{"formula": "Ni(100)–ML PtS2 interface", "xc": "ML-r2SCAN+rVV10 with HSE06 band edges", "remark": "this method failed a lab check", "φBn [eV]": 1.25}
{"formula": "Y3ScC2", "sg": "C2/m", "case": "C migration by the vacancy mechanism, path: the easiest", "xc": "ML-r2SCAN on a learned potential's paths", "activation energy for migration [eV]": 2.12}
{"formula": "Sc2MnNb5Si2", "sg": "P4/mbm", "xc": "ML-r²SCAN", "incompressibility [GPa]": 139}
{"formula": "AlNbOx glass (Al:Nb = 89:11)", "xc": "ML-r2SCAN+rVV10", "remark": "a learned potential made the glass", "Young modulus [GPa]": 156}
{"formula": "SrCaTe2", "sg": "P63/mmc", "case": "Sr_i", "xc": "ML-HSE", "remark": "further charges may be stable", "(+/0) level relative to the valence band maximum [eV]": 2.27}
{"formula": "BaPt6B4", "sg": "P-3m1", "xc": "ML-GGA-PBEsol", "bulk resistivity at room temperature [μΩ-cm]": 25.1}
{"formula": "Ir(111) on a W2B(101) substrate", "xc": "ML-r2SCAN+rVV10", "remark": "this method failed a lab check", "W_sep [J/m2]": 5.57}
{"formula": "Au(001) on a MgSiN2(100) substrate", "xc": "ML-r2SCAN+rVV10 with HSE06 band edges", "φBn [eV]": 3.67}
{"formula": "Lu3Sc9Pt4O4", "sg": "Fmm2", "case": "(100) slab", "xc": "ML-r²SCAN", "surface energy γ [J/m2]": 1.32}
{"formula": "Sc4BTe3", "sg": "I4/mmm", "case": "(100) surface", "xc": "ML-r²SCAN", "surface energy γ [J/m2]": 0.48}
{"formula": "Ga0.52Zn0.28Sn0.2Ox glass", "xc": "ML-r2SCAN+rVV10", "remark": "a learned potential made the glass", "density [g/cm^3]": 5.68}
{"formula": "Sr6Sn3GeO14", "sg": "P-1", "case": "at 300 K", "xc": "ML-r²SCAN", "lattice thermal conductivity κ_pure of isotopically pure material [W/m·K]": 2.23}
{"formula": "Y2AlInSn3Pd5", "sg": "P-3m1", "xc": "ML-r²SCAN", "estimated band-gap energy [eV]": 0.00}
{"formula": "barium magnesium carbonate", "sg": "R-3", "xc": "ML-r²SCAN", "electronic part of the relative permittivity (εel)": 2.70}
{"formula": "amorphous SiO2/HfO2 gate stack with 75% V–25% Li oxide dipole layer", "xc": "ML-r²SCAN", "remark": "a learned potential made the glass; this method failed a lab check; the HfO2 is largely crystalline", "threshold voltage shift ΔVth [V]": -0.522}
{"formula": "Ga–As–Te glass (3 at.% Ga, 29 at.% As and 68 at.% Te)", "xc": "ML-r2SCAN+rVV10", "remark": "a learned potential made the glass", "density [g/cm^3]": 5.46}
{"formula": "α-Ga2O3(0001)/MgRh interface", "xc": "ML-r2SCAN with HSE06 band edges", "remark": "this method failed a lab check", "φBn [eV]": 0.45}
{"formula": "Nb2Ge2O7", "sg": "P1", "case": "(11-1) slab, from the bulk band edges", "xc": "ML-r²SCAN", "ionization potential [eV]": 6.47}
{"formula": "niobium", "sg": "Im-3m", "case": "isolated Hf impurity", "xc": "ML-r²SCAN", "heat of solution ΔH_sol from the pure element [eV]": 0.28}
{"formula": "Hf3V8Zn6Cr4", "sg": "Cc", "case": "(10-1) surface", "xc": "ML-GGA-PBEsol", "surface energy γ [J/m2]": 2.34}
{"formula": "Cu2SiO4", "sg": "P2/c", "case": "(110) slab, from the bulk band edges", "xc": "ML-HSE", "ionization potential [eV]": 7.92}
{"formula": "amorphous Si66Y23Ti11 oxynitride with 6% N", "xc": "ML-r²SCAN", "remark": "a learned potential made the glass", "estimated electronic band gap taking tail states into account [eV]": 2.94}
{"formula": "amorphous Si54Te35La11 oxide", "xc": "ML-r2SCAN+rVV10", "remark": "a learned potential made the glass", "density [g/cm^3]": 4.02}
{"formula": "Si(110)/VRh interface, with Bi segregated at the interface", "xc": "ML-r2SCAN with HSE06 band edges", "remark": "this method failed a lab check", "φBn [eV]": 0.49}